Estimated by a model fitted to DFT

P-62m Pd2Ge(11-21) on F-43m NbRuSb(110) by estimated r²SCAN+rVV10 (remark: this method failed a lab check: work of separation) → work of separation 2.59 J/m²
LaPt2 (110)/La3TaO7 (001) interface by estimated r²SCAN+rVV10 (remark: this method failed a lab check: work of separation) → work of separation 1.56 J/m²
LaSeF (10-10)/PtGeSe (100) interface by estimated r²SCAN+rVV10 → work of separation 0.55 J/m²
Si (100)/SbI3 (0001) interface by estimated r²SCAN+rVV10 → work of separation 0.7 J/m²
I41/amd WB(001) on P6/mmm ZrB2(10-11) by estimated r²SCAN+rVV10 → work of separation 4.2 J/m²
Si (110)/TbNiSb (110) interface by estimated r²SCAN+rVV10 → work of separation 2.14 J/m²
MgI2 (0001)/Sb2Te3 (0001) interface by estimated r²SCAN+rVV10 → work of separation 0.23 J/m²
P63/mmc Nb2GaC(0001) on Pna21 ZnSiN2(010) by estimated r²SCAN+rVV10 (remark: this method failed a lab check: work of separation) → work of separation 3.59 J/m²
CaCrO4 (101)/RuAl2 (111) interface by estimated r²SCAN+rVV10 → work of separation 2.12 J/m²
GdSb (100)/RbH (100) interface by estimated r²SCAN+rVV10 (remark: this method failed a lab check: work of separation) → work of separation 0.54 J/m²
IrGe (001)/Ir3Si4 (100) interface by estimated r²SCAN+rVV10 → work of separation 3.81 J/m²
FeAl6 (111)/Ni2Si (100) interface by estimated r²SCAN+rVV10 → work of separation 3.81 J/m²
BaWO4 (112)/Si3Ge (110) [diamond structure (100)] interface by estimated r²SCAN+rVV10 → work of separation 0.97 J/m²
Ti3Al (0001)/Pr (0001) interface by estimated r²SCAN+rVV10 → work of separation 2.63 J/m²
Ti3O (0001)/LiNbO2 (0001) interface by estimated r²SCAN+rVV10 (remark: this method failed a lab check: work of separation) → work of separation 1.09 J/m²
Li (100)/MgPd (110) interface by estimated r²SCAN+rVV10 → work of separation 1.59 J/m²
Pt3Sn (111)/TiO2 (110) (brookite structure) interface by estimated r²SCAN+rVV10 (remark: this method failed a lab check: a work of adhesion's change between two substrates) → work of separation 0.91 J/m²
AlO2H (100)/tetragonal PbTiO3 (210) interface by estimated r²SCAN+rVV10 → work of separation 0.76 J/m²
Ti (0001)/Pd3Te2 (010) interface by estimated r²SCAN+rVV10 → work of separation 3.51 J/m²
I-42d CuBSe2(101) on P63mc ZnO(11-20) by estimated r²SCAN+rVV10 → work of separation 1.02 J/m²
ZnGa2O4 (100)/CaCl2 (010) interface by estimated r²SCAN+rVV10 → work of separation 1.26 J/m²
Ag (111)/Nb5N6 (0001) interface by estimated r²SCAN+rVV10 → work of separation 1.84 J/m²
SrCl2 (111)/BaCu2Se2 (001) interface by estimated r²SCAN+rVV10 → work of separation 0.47 J/m²
ZrH2 (101)/InS (100) interface by estimated r²SCAN+rVV10 (remark: this method failed a lab check: work of separation) → work of separation 0.86 J/m²
NbAs (001)/CsBr (110) interface by estimated r²SCAN+rVV10 (remark: this method failed a lab check: work of separation) → work of separation 0.8 J/m²
PtSn2 (111)/HfMo2 (111) interface by estimated r²SCAN+rVV10 → work of separation 3.3 J/m²
YNi2 (110)/MgWO4 (110) interface by estimated r²SCAN+rVV10 (remark: this method failed a lab check: work of separation) → work of separation 2.51 J/m²
I4/mcm Cr5B3(101) on Fm-3m Pd(111) by estimated r²SCAN+rVV10 → work of separation 4.92 J/m²
MnPt (001)/NdB3O6 (10-1) interface by estimated r²SCAN+rVV10 (remark: this method failed a lab check: work of separation) → work of separation 1.09 J/m²
CoSi2 (110)/Bi2Sn2O7 (110) interface by estimated r²SCAN+rVV10 (remark: this method failed a lab check: work of separation) → work of separation 1.68 J/m²
CaF2 (111)/Pb3O4 (100) interface by estimated r²SCAN+rVV10 → work of separation 0.54 J/m²
PdCoO2 (01-12)/Gd2BiO2 (103) interface by estimated r²SCAN+rVV10 → work of separation 1.9 J/m²